Values estimated by a neural network (not calculations)

Formula & Space group & Case & Theory & Remark & Result \\
\hline
Zn0.1875Cd0.8125Se/In0.375Al0.4375Ga0.1875Sb on InP(001) & - & - & ML-HSE06 with spin–orbit coupling & this method failed a lab check & valence band offset Ev(Zn0.1875Cd0.8125Se) − Ev(In0.375Al0.4375Ga0.1875Sb) -1.60 eV \\
ScLuP2Se8 & P-3m1 & - & ML-r²SCAN+rVV10 & - & electron effective mass m* 0.56 m_0 \\
AlGa2Sb3 & Cc & Sb vacancy, in the growth that favours it most & ML-r²SCAN+rVV10 with HSE06 band edges & further charges may be stable & defect formation energy at mid-gap 2.58 eV \\
Cu9FeSr6Br6O14 & P4/nmm & - & ML-r²SCAN & without LO-TO splitting & highest-frequency Γ mode without LO–TO splitting 657 cm^-1 \\
amorphous tantalum tellurium germanium oxide (Te/(Ta+Te+Ge) = 0.31, Ge/(Ta+Te+Ge) = 0.05) & - & - & ML-r²SCAN & a learned potential made the glass & static dielectric constant ε0 19.2 \\
Sn2Cu2NbPO8 & P2/c & - & ML-r²SCAN+rVV10 & - & shear modulus 29.4 GPa \\
tetragonal copper aluminum diselenide (101) on top of cubic germanium(100) & - & - & ML-r²SCAN+rVV10 with HSE06 band edges & - & valence band offset Ev(CuAlSe2) − Ev(Ge) -1.21 eV \\
Cd2ZnTe3 & Cc & - & ML-r²SCAN & - & mean κ_lat at room temperature with no phonon–isotope scattering (r2SCAN phonon BTE) 4.4 W/(m K) \\
(101)-oriented HgRb2O2 surface & I4/mmm & - & ML-r²SCAN & - & IP 3.24 eV \\
(2-15)-oriented Hg3Sn4CaS8 surface & P1 & - & ML-r²SCAN+rVV10 & - & E_surf 0.36 J m⁻² \\
PtCoZr2 & Cm & - & ML-r²SCAN & - & formation energy from the elements -0.66 eV atom⁻¹ \\
1L-ZrNCl supported on zirconium silicon sulfide & - & - & ML-r²SCAN+rVV10 & - & unrelaxed work of separation W_sep 0.24 J m⁻² \\
orthorhombic Rb2Se3(110) on top of tetragonal tin dioxide (100) & - & - & ML-r²SCAN+rVV10 with HSE06 band edges & - & valence band offset Ev(Rb2Se3) − Ev(SnO2) 2.59 eV \\
amorphous N56Ge25P19 oxide & - & - & ML-r²SCAN+rVV10 & a learned potential made the glass & E_form -1.57 eV atom⁻¹ \\
RaGe(SeO3)2 & C2/c & at 300 K & ML-r²SCAN+U & - & isotope-pure lattice thermal conductivity (LTC) 1.15 W/(m K) \\
bcc Nb & - & cobalt dissolved at low concentration & ML-r²SCAN & - & ΔH_sol (elemental solute reference) 0.27 eV \\